{"compound": "Ta8RhC4S8", "space_group": "R-3m", "system": "V_C^0 defect, C-rich", "method": "ML-r2SCAN+rVV10", "formation energy [eV]": 1.58}
{"compound": "Zr8Si", "space_group": "I4/mmm", "system": "neutral Zr vacancy, Zr-rich", "method": "ML-r2SCAN meta-GGA", "formation energy [eV]": 1.50}
{"compound": "Bi7GaNb3YN14", "space_group": "Cmmm", "system": "V_Bi^0 defect, Bi-rich", "method": "ML-r2SCAN meta-GGA", "formation energy [eV]": 1.90}
{"compound": "Fe2C", "space_group": "Pnnm", "system": "neutral Fe vacancy, Fe-rich", "method": "ML-r2SCAN meta-GGA", "formation energy [eV]": 1.56}
{"compound": "V3Se4", "space_group": "P63/m", "system": "neutral V vacancy, V-rich", "method": "ML-r2SCAN meta-GGA", "formation energy [eV]": 2.23}
{"compound": "Ti8InO7", "space_group": "Cmmm", "system": "V_O^0 defect, O-rich", "method": "ML-r2SCAN meta-GGA", "formation energy [eV]": 5.30}
{"compound": "TaGaO4", "space_group": "P2/c", "system": "V_O^0 defect, O-rich", "method": "ML-r2SCAN meta-GGA", "formation energy [eV]": 5.60}
{"compound": "SnCdTmAgSe4", "space_group": "I-4", "system": "V_Tm^0 defect, Tm-rich", "method": "ML-r2SCAN meta-GGA", "formation energy [eV]": 5.77}
{"compound": "Al4GeSb2Te", "space_group": "I-42m", "system": "neutral Al vacancy, Al-rich", "method": "ML-r2SCAN+rVV10", "formation energy [eV]": 2.53}
{"compound": "CoNiTe4", "space_group": "C2/m", "system": "V_Co^0 defect, Co-rich", "method": "ML-r2SCAN+rVV10", "formation energy [eV]": 1.24}
{"compound": "AlScMnO4", "space_group": "Pnma", "system": "V_O^0 defect, O-rich", "method": "ML-r2SCAN meta-GGA", "formation energy [eV]": 6.23}
{"compound": "CrNbP", "space_group": "Pnma", "system": "V_P^0 defect, P-rich", "method": "ML-r2SCAN meta-GGA", "formation energy [eV]": 4.14}
{"compound": "Be4Ta3", "space_group": "Immm", "system": "V_Be^0 defect, Be-rich", "method": "ML-r2SCAN meta-GGA", "formation energy [eV]": 2.24}
{"compound": "Na9Ag3HNb3S16", "space_group": "R3m", "system": "V_S^0 defect, S-rich", "method": "ML-r2SCANh", "formation energy [eV]": 0.73}
{"compound": "Sr2CrGeO6", "space_group": "Fm-3m", "system": "neutral O vacancy, O-rich", "method": "ML-r2SCAN+U", "formation energy [eV]": 2.15}
{"compound": "NiPt3Si4", "space_group": "P21/m", "system": "neutral Pt vacancy, Pt-rich", "method": "ML-r2SCAN meta-GGA", "formation energy [eV]": 1.94}